Values estimated by a neural network for real and hypothetical materials

Compound & Space group & System & Theory & Remark & Result \\
\hline
Fr$_2$LiPuBr$_6$ & Fm$\bar{3}$m & - & ML-r2SCAN+rVV10 & - & formation energy from the elements -2.01 eV atom⁻¹ \\
Rb3Bi3TiS8 & Fmm2 & - & ML-r2SCAN+rVV10 & - & conduction-band effective mass 1.64 mₑ \\
RuO$_2$ & I4$_1$/amd & (101) facet & ML-DFT (r2SCAN) & - & γ$_{surf}$ 1.04 J m⁻² \\
amorphous Si58N35O7 at 2.788 g/cm³ & - & - & ML-r2SCAN+rVV10 & a learned potential made the glass & E 183 GPa \\
Bi$_2$Te$_2$Se (0001)/AlAs (110) & - & - & ML-r2SCAN+rVV10 with HSE06 band edges & - & valence-band offset (film minus the substrate) 0.02 eV \\
amorphous S$_{42}$Ge$_{33}$Te$_{25}$ & - & - & ML-DFT (r2SCAN) & a learned potential made the glass & zero-frequency dielectric constant 11.5 \\
TaPd$_2$/InAlP$_2$ (001) contact & - & - & ML-r2SCAN with HSE06 band edges & this method failed a lab check & E$_c$ − E$_F$ at the interface 1.09 eV \\
Tl$_2$Ca$_2$(SO$_4$)$_3$ & P2$_1$3 & - & ML-hybrid DFT (HSE06) & - & low-frequency dielectric constant 11.6 \\
Pt & Fm-3m & dilute Ag solute & ML-DFT (r2SCAN) & - & solution energy relative to the elemental solute 0.06 eV \\
Rb$_2$NaInO$_3$ & P2 & - & ML-DFT (r2SCAN) & - & hole effective mass m$_h$* 7.7 mₑ \\
ordered YTe$_{0.8}$S$_{0.2}$ & I4/mmm & - & ML-r2SCAN+rVV10 & - & estimated band gap 0.00 eV \\
amorphous Fe81B8Ni11 & - & - & ML-DFT (r2SCAN) & a learned potential made the glass & mass density 7.65 g/cc \\
C$_7$H$_5$N$_4$K & C2/c & - & ML-r2SCAN+rVV10 & - & shear modulus 5.7 GPa \\
Mg$_2$SiPd$_3$O$_{10}$ & P2$_1$ & substitutional Fe impurity at the Mg site & ML-r2SCAN with HSE06 band edges & further charges may be stable & donor level (1+/0) above E$_v$ 1.75 eV \\
CrAsTe & Pca21 & Cr and Te on each other's sites, charge: 0 & ML-r2SCAN+rVV10 & - & antisite pair formation energy (nearby sites) 4.13 eV \\
monolayer WSe2 on Ni(111) & - & - & ML-r2SCAN+rVV10 & - & rigid work of separation 1.07 J m⁻² \\
ordered Mg$_{0.25}$Zn$_{0.75}$As & P2$_1$ & - & ML-r2SCAN+rVV10 & - & hole effective mass m$_h$* 0.49 mₑ \\
V$_2$Si$_5$Bi$_4$O$_{20}$ & C2/m & $\mathrm{Si_{i}}$ diffusion, ion charge: 3, path: the easiest & ML-r2SCAN on a learned potential's paths & - & diffusion barrier 1.53 eV \\
As$_2$S$_3$ & C2/m & (20$\bar{1}$) facet, from the bulk band edges & ML-r2SCAN+rVV10 & - & IP 5.54 eV \\
Pb(111) on Li3PO4(110) (lithiophosphate structure) & - & - & ML-r2SCAN+rVV10 & this method failed a lab check & work of separation 0.28 J m⁻² \\
C36H42O2 & P-1 & O vacancy & ML-hybrid DFT (HSE06) & further charges may be stable & donor level (1+/0) above E$_v$ 1.02 eV \\
RbSeSr₂ & P1, No. 1 & - & ML-hybrid DFT (HSE06) & - & estimated band gap 0.04 eV \\
Na$_2$In$_2$Ga$_2$Fe$_3$Sb & C2/c & - & ML-DFT (r2SCAN) & - & resistivity ρ at 300 K 91 μΩ-cm \\
YSn$_3$/AlSb (001) contact & - & - & ML-r2SCAN with HSE06 band edges & this method failed a lab check & E$_c$ − E$_F$ at the interface 0.65 eV \\